Surrogate-model predictions

Calculations on LaZn(110) (Pm-3m) on top of TiO(20-1) (C2/m) with ML-r2SCAN+rVV10 yield a work of separation of 1.73 J/m².

With ML-r2SCAN+rVV10, we obtain for Fm-3m LaS(100) on I4/mmm Pa(101) a work of separation of 1.92 J/m².

Calculations on I4/mmm Pa(101) on Pnma TiSi(001) with ML-r2SCAN+rVV10 yield a work of separation of 3.58 J/m².

Calculations on Im-3m Mo(100) on I-4 Ni3P(110) with ML-r2SCAN+rVV10 yield a work of separation of 4.01 J/m².

Calculations on Nb3Au(110) (Pm-3n) on top of Na(110) (Im-3m) with ML-r2SCAN+rVV10 yield a work of separation of 1.4 J/m².

Calculations on P6422 TaSi2(0001) on P63/mmc Ta2GaC(0001) with ML-r2SCAN+rVV10 yield a work of separation of 5.19 J/m².

Calculations on TaMoN(001) (P4/nmm) on top of TaAs2(20-1) (C2/m) with ML-r2SCAN+rVV10 yield a work of separation of 1.58 J/m².

With ML-r2SCAN+rVV10, we obtain for V2B3(010) (Cmcm) on top of BN(0001) (P6_3/mmc) (remark: this method failed a lab check: work of separation) a work of separation of 1.3 J/m².

Calculations on Os(0001) (P6_3/mmc) on top of Na2Se(110) (Fm-3m) with ML-r2SCAN+rVV10 (remark: this method failed a lab check: work of separation) yield a work of separation of 1.18 J/m².

With ML-r2SCAN+rVV10, we obtain for YPd3(100) (Pm-3m) on top of ThP(100) (Fm-3m) a work of separation of 3.06 J/m².

With ML-r2SCAN+rVV10, we obtain for Pm-3m MgAu(100) on I41md NbAs(001) a work of separation of 3.15 J/m².

With ML-r2SCAN+rVV10, we obtain for DyH2(111) (Fm-3m) on top of IrO2(100) (P4_2/mnm) a work of separation of 4.41 J/m².

With ML-r2SCAN+rVV10, we obtain for MgAg(110) (Pm-3m) on top of Fe3O4(110) (Fd-3m) a work of separation of 1.62 J/m².

Calculations on TiO2(110) (P4_2/mnm) on top of KHgF3(110) (Pm-3m) with ML-r2SCAN+rVV10 yield a work of separation of 1.31 J/m².

Calculations on CrSi2(10-10) (P6_222) on top of PbS(100) (Fm-3m) with ML-r2SCAN+rVV10 yield a work of separation of 1.72 J/m².

Calculations on PrCd(100) (Pm-3m) on top of TaB2(0001) (P6/mmm) with ML-r2SCAN+rVV10 yield a work of separation of 3.77 J/m².

Calculations on P63/mcm Mn5Ge3(10-10) on P-62m TaN(10-10) with ML-r2SCAN+rVV10 yield a work of separation of 3.05 J/m².

Calculations on WSi2(001) (I4/mmm) on top of ZnGeAs2(110) (I-42d) with ML-r2SCAN+rVV10 (remark: this method failed a lab check: work of separation) yield a work of separation of 1.59 J/m².

Calculations on P42/mnm Ti2N(110) on P42/nmc ZrO2(101) with ML-r2SCAN+rVV10 (remark: this method failed a lab check: work of separation) yield a work of separation of 2.41 J/m².

With ML-r2SCAN+rVV10, we obtain for Sr(111) on Ta-ended TaN(10−11) (tungsten carbide structure) (remark: this method has passed no lab check, and failed one on pairs that react) a work of separation of 1.98 J/m².

Calculations on P63/mmc Mo2GaC(10-12) on P63/mmc Ti(10-10) with ML-r2SCAN+rVV10 yield a work of separation of 5.59 J/m².

Calculations on NbSe2(0001) (P6_3/mmc) on top of CoGe2(110) (Cmce) with ML-r2SCAN+rVV10 yield a work of separation of 1.29 J/m².

With ML-r2SCAN+rVV10, we obtain for Ca(110) (Fm-3m) on top of CaCd2Sb2(0001) (P-3m1) (remark: this method failed a lab check: work of separation) a work of separation of 1.7 J/m².

Calculations on P63/mmc Ti(0001) on Fm-3m LaH2(110) with ML-r2SCAN+rVV10 yield a work of separation of 2.04 J/m².

Calculations on Sr(0001) (P6_3/mmc) on top of PdGe(011) (Pnma) with ML-r2SCAN+rVV10 yield a work of separation of 2.17 J/m².

Calculations on R-3m Ti5Al2C3(0001) on Immm Ti3B4(001) with ML-r2SCAN+rVV10 yield a work of separation of 3.04 J/m².

Calculations on Cu(100) (Fm-3m) on top of Ge(110) (Fd-3m) with ML-r2SCAN+rVV10 (remark: this method failed a lab check: work of separation) yield a work of separation of 2.35 J/m².

Calculations on LaRh(111) (Cmcm) on top of Y3Ge5(001) (Fdd2) with ML-r2SCAN+rVV10 yield a work of separation of 2.19 J/m².

With ML-r2SCAN+rVV10, we obtain for V3B4(001) (Immm) on top of YB2(11-20) (P6/mmm) a work of separation of 3.84 J/m².

With ML-r2SCAN+rVV10, we obtain for Tb2O2Te(101) (I4/mmm) on top of ScPO4(100) (I4_1/amd) a work of separation of 0.91 J/m².

With ML-r2SCAN+rVV10, we obtain for Nb3Sn(110) (Pm-3n) on top of Ga2O3(01-12) (R-3c) (remark: this method failed a lab check: work of separation) a work of separation of 3.29 J/m².

With ML-r2SCAN+rVV10, we obtain for Pd7Se2(10-1) (P2_1/c) on top of La2O3(01-11) (P-3m1) (remark: this method failed a lab check: work of separation) a work of separation of 1.08 J/m².